Estimates, from a fitted model

Columns: ML-estimated elastic modulus [GPa]; ML-estimated atomic volume [Å³/atom]; ML-estimated Debye temperature [K]; ML-estimated shear modulus [GPa]; ML-estimated enthalpy of formation from the elements [eV/atom]
Nb0.8Ti0.2 is 89 17.93 265 34.0 -0.05
Ba0.42Ni4Sb6.1Sn5.9 is 116 22.8 271 46.0 -0.27
BSTi2 (P6_3/mmc) is 270 13.10 650 109 -1.24
BiCr2NY is 124 16.73 273 47.6 -0.66
F5IrNa is 34.4 13.98 228 13.4 -2.02
La0.4Ho2.6NbO7 is 194 13.36 435 77 -3.65
Zr0.92V0.08C0.97 is 394 12.99 687 166 -1.02
CdH6C5N8 is 17.4 11.78 252 6.8 0.13
Ti0.8O0.2Si is 260 13.60 641 105 -1.02
Dy2Er2Gd2O21Si6 is 160 12.84 466 60 -3.56
Ni4Sb5.6Sn6.4 is 110 22.3 255 42.3 -0.23
GaTa3 is 186 17.20 243 69 -0.17
Si0.64Ta0.36C0.94 is 359 10.87 595 144 -0.33
CMo3Si is 328 12.91 483 124 -0.25
CrMn2 is 211 12.20 462 86 -0.08
Ta0.1V0.9C is 464 9.47 872 206 -0.56
CrNiW (Fm-3m) is 297 12.91 401 112 0.02
Gd0.08Ce0.92Ni3 is 123 14.71 278 45.3 -0.37
La2N0.3C2.631 is 115 17.92 338 45.1 -0.47
BiV2 is 105 17.85 237 41.6 0.00
Bi6O23Si7 is 101 13.89 365 42.4 -2.35
Co4DyIn is 129 14.99 309 47.5 -0.24
Co6O21Sr5TaTb3 is 194 11.94 432 78 -2.60
Zr1.4Sn1.6Ni2 is 182 17.04 352 68 -0.63